Estimated by a model fitted to DFT

estimated HSE06 predicts that Na occupying one Ga site and an empty O lattice site on neighbouring sites in beta-Ga2O3 (remark: shallow levels aren't counted) has a +2/+1 thermodynamic level (from VBM) of 0.5 eV.
ML-estimated HSE06 gives one Li atom in an interstitial position paired with the Pd-on-Si substitution at nearest-neighbour distance in 4H-SiC (space group P63mc) (remark: shallow levels aren't counted) a (+1/0) level measured from the valence band maximum of 0.61 eV.
ML-HSE06 predicts that the Be_B-S_N complex in h-BN (remark: shallow levels aren't counted) has a thermodynamic charge transition level (+1/0) from the valence band of 0.13 eV.
ML-estimated HSE06 predicts that S at a site normally held by O and one N atom in place of a host O atom side by side in θ-Al2O3 (remark: shallow levels aren't counted) has a transition level above valence band (+1/0) of 2.79 eV.
ML-predicted HSE06 predicts that Mn replacing a Hf atom next to a Fe interstitial in monoclinic HfO2 (remark: shallow levels aren't counted) has a transition level above valence band (-2/-3) of 4.98 eV.
surrogate HSE06 gives substitutional Ag on the Si site and a single Fe interstitial on neighbouring sites in quartz (SiO2) (space group P3221) (remark: shallow levels aren't counted) a E(-2/-3) − E_VBM of 6.88 eV.
surrogate HSE06 predicts that the Be_Ga-La_Ga pair in wurtzite GaN (remark: shallow levels aren't counted) has a E(+1/0) − E_VBM of 0.37 eV.